These calculated values have been blurred a little, so none is exact.

With approximate HSE06, the metastable transition level ε(+/0) measured down from the CBM for a complex of a Hf-for-Ge substitution and a H interstitial defect in quartz-type GeO2 is -0.02 eV.
We consider Sr on Hf's site next to a vacancy of O in HfZrO4 (Pc, an ordered alloy), for which the approximate HSE06 metastable transition level ε(+/0) measured down from the CBM is about 5.29 eV.
The metastable transition level ε(6+/5+) measured down from the CBM obtained with approximate HSE06 for N on O's site next to Ta on Sn's site in rutile SnO2 (P42/mnm) (remark: N_O–Ta_Sn(+6) may not be converged; the host may rearrange around N_O–Ta_Sn(+6)) is 1.64 eV.
The approximate HSE06 result for the metastable transition level ε(0/-) measured down from the CBM of interstitial H in HfZrO4 (Pc, an ordered alloy) is 2.78 eV.
Modelling Mg on Hf's site in HfO2 (Pca21) with approximate HSE06, one finds that the metastable transition level ε(-/2-) measured down from the CBM is 4.74 eV.
With exchange and correlation described by approximate HSE06, the metastable transition level ε(4-/5-) measured down from the CBM for a complex of a Sn-for-Hf substitution and a vacancy on the Hf sublattice in monoclinic HfO2 (P21/c) (remark: Sn_Hf–v_Hf(-4) may not be converged; Sn_Hf–v_Hf can rearrange into a lower defect) is 0.51 eV.
Turning to a complex of a C-for-O substitution and a Sn-for-Ga substitution in monoclinic Ga2O3, the approximate HSE06 metastable transition level ε(2+/+) measured down from the CBM amounts to 2.76 eV.
In approximate HSE06, the metastable transition level ε(3+/2+) measured down from the CBM associated with a complex of a N-for-O substitution and a N-for-O substitution in ZrSiO4 (I41/amd) (remark: the host may rearrange around N_O–N_O(+3)) is 4.36 eV.
